Output of a DFT surrogate for materials that may not exist (not simulated directly):

ML-r2SCAN+rVV10 predicts that YGeS3 (space group P2_1/c, monoclinic) has a mean electron effective mass of 1.21 m_e.

ML-r2SCAN+U gives Ba2NiY2O6 (space group R-3m, rhombohedral) a mean electron effective mass of 3.8 m_e.

ML-DFT (r2SCAN) predicts that Ca2B2O5 (space group P2_1/c, monoclinic) has a mean electron effective mass of 0.57 m_e.

ML-DFT (r2SCAN) gives K4LiPu3S12 (potassium lithium plutonium sulfide) (space group Fmm2, orthorhombic) a mean electron effective mass of 9.9 m_e.

ML-DFT (r2SCAN) gives CsKCdH4 (cesium potassium cadmium hydride) (space group P-43m, cubic) a mean electron effective mass of 0.64 m_e.

ML-r2SCAN+rVV10 gives C24B20O10Se2 (space group P-1, triclinic) a mean electron effective mass of 1.74 m_e.

ML-r2SCAN+rVV10 gives C9H13NO4 (space group Cc, monoclinic) a mean electron effective mass of 7.7 m_e.

ML-r2SCAN+U gives Ca2CsAs5O16 (space group Pc, monoclinic) a mean electron effective mass of 0.64 m_e.